Rough figures, taken from calculations and perturbed at random

formula  system  functional  remark  binding energy E_b for Al_{Hf}⁰ + Ti_{Hf}⁺ → (Al_{Hf}–Ti_{Hf})⁺ (energy cost of separating the pair) [eV]
ferroelectric orthorhombic HfO2  complex of Al at the Hf position and Ti at the Hf position  approximate hybrid DFT (HSE06)  the host may rearrange around Al_Hf–Ti_Hf(+1)  0.43